Learned estimates of DFT results for real and hypothetical materials (not calculations):

When the junction between HgCdS (Hg fraction 0.4375) and InAlAs (In fraction 0.625) on Zn$_{0.5}$Cd$_{0.5}$Se(001) is calculated with ML-HSE06 + SOC (remark: this method failed a lab check), the conduction band discontinuity ΔE$_{c}$ (positive if higher in the second layer) is 0.7 eV.
When the junction between ZnSTe (Te fraction 0.8125) and In$_{0.25}$Ga$_{0.75}$As$_{0.25}$Sb$_{0.75}$ on InP(001) is calculated with ML-HSE06 + SOC (remark: this method failed a lab check), the conduction band discontinuity ΔE$_{c}$ (positive if higher in the second layer) is -0.6 eV.
We ran ML-HSE06 + SOC on the junction between InGaAs (In fraction 0.5625) and In$_{0.25}$Al$_{0.125}$Ga$_{0.625}$As$_{0.875}$P$_{0.125}$ on In$_{0.75}$Al$_{0.25}$As(110) (remark: this method failed a lab check) and found that its conduction band discontinuity ΔE$_{c}$ (positive if higher in the second layer) is 0.1 eV.
When In0.3125Ga0.6875As/Al0.375Ga0.625As0.6875Sb0.3125 on In0.25Al0.75As(001) is calculated with ML-HSE06 + SOC (remark: this method failed a lab check), the conduction band discontinuity ΔE$_{c}$ (positive if higher in the second layer) is 0.7 eV.
When the junction between Al$_{0.6875}$Ga$_{0.3125}$As$_{0.375}$P$_{0.625}$ and AlAsP (P fraction 0.6875) on GaAs(001) is calculated with ML-HSE06 + SOC (remark: this method failed a lab check), the conduction band discontinuity ΔE$_{c}$ (positive if higher in the second layer) is -0.2 eV.
We ran ML-HSE06 + SOC on the junction between AlPSb (Sb fraction 0.25) and ZnSSe (Se fraction 0.5625) on AlP(110) (remark: this method failed a lab check) and found that its conduction band discontinuity ΔE$_{c}$ (positive if higher in the second layer) is 0.5 eV.
When AlAs/In0.25Al0.75As on GaSb(001) is calculated with ML-HSE06 + SOC (remark: this method failed a lab check), the conduction band discontinuity ΔE$_{c}$ (positive if higher in the second layer) is 0.1 eV.
When Al0.375Ga0.625As/AlSb on InAs(001) is calculated with ML-HSE06 + SOC (remark: this method failed a lab check), the conduction band discontinuity ΔE$_{c}$ (positive if higher in the second layer) is 0.8 eV.
We ran ML-HSE06 + SOC on the junction between CdSSe (Se fraction 0.625) and GaAsSb (Sb fraction 0.375) on InP(001) (remark: this method failed a lab check) and found that its conduction band discontinuity ΔE$_{c}$ (positive if higher in the second layer) is 0.4 eV.
We ran ML-HSE06 + SOC on the junction between In$_{0.125}$Al$_{0.875}$As$_{0.3125}$P$_{0.6875}$ and In$_{0.75}$Al$_{0.25}$As$_{0.375}$P$_{0.625}$ on GaAs(001) (remark: this method failed a lab check) and found that its conduction band discontinuity ΔE$_{c}$ (positive if higher in the second layer) is 0.1 eV.
When the junction between InAs and AlGaSb (Al fraction 0.375) on GaP(001) is calculated with ML-HSE06 + SOC (remark: this method failed a lab check), the conduction band discontinuity ΔE$_{c}$ (positive if higher in the second layer) is 0.4 eV.
We ran ML-HSE06 + SOC on the junction between AlGaAs (Al fraction 0.25) and AlAsP (P fraction 0.625) on AlAs$_{0.8125}$P$_{0.1875}$(001) (remark: this method failed a lab check) and found that its conduction band discontinuity ΔE$_{c}$ (positive if higher in the second layer) is -0.4 eV.